## junction between SrTiO3 and AgTaO3, strained to Ca0.5Pb0.5Zr0.5Ge0.5O3 (001)
an ML model of a dielectric-dependent hybrid + SOC results
remark: this method failed a lab check
electron barrier from the first layer into the second: 0.1 eV

## junction between Ba0.5Pb0.5ZrO3 and Ba0.5Sr0.5Zr0.25Sn0.75O3, strained to BaSn0.5Ge0.5O3 (001)
an ML model of a dielectric-dependent hybrid + SOC results
remark: this method failed a lab check
electron barrier from the first layer into the second: 0.0 eV

## PbHfO3/K0.5Na0.5SbO3 on AgTaO3(001)
an ML model of a dielectric-dependent hybrid + SOC results
remark: this method failed a lab check
electron barrier from the first layer into the second: -2.4 eV

## junction between LaScO3 and SrSnO3, strained to SrZrO3 (001)
an ML model of a dielectric-dependent hybrid + SOC results
remark: this method failed a lab check
electron barrier from the first layer into the second: -2.7 eV